Surrogate-model predictions (not simulated directly)

Calculations on monolayer zirconium disulfide on a palladium(111) electrode with ML-r2SCAN+rVV10 with HSE06 band edges (remark: this method failed a lab check) yield an electron barrier of 0.62 eV.
Calculations on monolayer MoS2 on PdTe2 with ML-r2SCAN+rVV10 with HSE06 band edges (remark: this method failed a lab check) yield an electron barrier of 0.65 eV.
Calculations on monolayer MoSe2 on Cu(110) with ML-r2SCAN+rVV10 with HSE06 band edges (remark: this method failed a lab check) yield an electron barrier of 0.59 eV.
With ML-r2SCAN+rVV10 with HSE06 band edges, we obtain for monolayer zirconium diselenide on a titanium nitride (100) electrode (remark: this method failed a lab check) an electron barrier of 0.18 eV.
Calculations on monolayer bismuth oxyiodide on an iridium(111) electrode with ML-r2SCAN+rVV10 with HSE06 band edges (remark: this method failed a lab check) yield an electron barrier of -0.29 eV.
With ML-r2SCAN+rVV10 with HSE06 band edges, we obtain for monolayer molybdenum ditelluride on a gold(100) electrode (remark: this method failed a lab check) an electron barrier of 0.65 eV.
Calculations on monolayer tin monoxide on a gold(110) electrode with ML-r2SCAN+rVV10 with HSE06 band edges (remark: this method failed a lab check) yield an electron barrier of 1.60 eV.
Calculations on monolayer zirconium trisulfide on a vanadium diselenide electrode with ML-r2SCAN+rVV10 with HSE06 band edges (remark: this method failed a lab check) yield an electron barrier of 0.55 eV.
Calculations on monolayer PbI2 on Bi(0001) with ML-r2SCAN+rVV10 with HSE06 band edges (remark: this method failed a lab check) yield an electron barrier of -0.09 eV.
With ML-r2SCAN+rVV10 with HSE06 band edges, we obtain for monolayer zirconium disulfide on an yttrium(0001) electrode (remark: this method failed a lab check) an electron barrier of 0.44 eV.
Calculations on monolayer hafnium disulfide on a silver(100) electrode with ML-r2SCAN+rVV10 with HSE06 band edges (remark: this method failed a lab check) yield an electron barrier of 0.25 eV.
Calculations on monolayer PtS2 on NbN(100) with ML-r2SCAN+rVV10 with HSE06 band edges (remark: this method failed a lab check) yield an electron barrier of 0.89 eV.
With ML-r2SCAN+rVV10 with HSE06 band edges, we obtain for monolayer Bi2Te3 on Ni(100) (remark: this method failed a lab check) an electron barrier of -0.61 eV.
With ML-r2SCAN+rVV10 with HSE06 band edges, we obtain for monolayer gallium selenide on a HfSiS electrode (remark: this method failed a lab check) an electron barrier of 1.40 eV.
With ML-r2SCAN+rVV10 with HSE06 band edges, we obtain for monolayer indium monoselenide on a lead(100) electrode (remark: this method failed a lab check) an electron barrier of 0.14 eV.
Calculations on monolayer MoSSe (S side down) on a rhodium(111) electrode with ML-r2SCAN+rVV10 with HSE06 band edges (remark: this method failed a lab check) yield an electron barrier of 0.74 eV.
Calculations on monolayer tin selenide on a zirconium ditelluride electrode with ML-r2SCAN+rVV10 with HSE06 band edges (remark: this method failed a lab check) yield an electron barrier of 1.46 eV.
With ML-r2SCAN+rVV10 with HSE06 band edges, we obtain for monolayer Sb2Te3 on TiN(100) (remark: this method failed a lab check) an electron barrier of -0.45 eV.
Calculations on monolayer hafnium disulfide on a gold(111) electrode with ML-r2SCAN+rVV10 with HSE06 band edges (remark: this method failed a lab check) yield an electron barrier of 0.31 eV.
With ML-r2SCAN+rVV10 with HSE06 band edges, we obtain for monolayer α-In2Se3 (octahedral indium down) on a nickel(111) electrode (remark: this method failed a lab check) an electron barrier of -0.32 eV.
Calculations on monolayer tin selenide on a nickel(111) electrode with ML-r2SCAN+rVV10 with HSE06 band edges (remark: this method failed a lab check) yield an electron barrier of 0.59 eV.
With ML-r2SCAN+rVV10 with HSE06 band edges, we obtain for monolayer bismuth oxychloride on an aluminum(110) electrode (remark: this method failed a lab check) an electron barrier of -0.41 eV.
Calculations on monolayer h-BN on a titanium diselenide electrode with ML-r2SCAN+rVV10 with HSE06 band edges (remark: this method failed a lab check) yield an electron barrier of 3.99 eV.
With ML-r2SCAN+rVV10 with HSE06 band edges, we obtain for monolayer h-BN on a vanadium diselenide electrode (remark: this method failed a lab check) an electron barrier of 3.90 eV.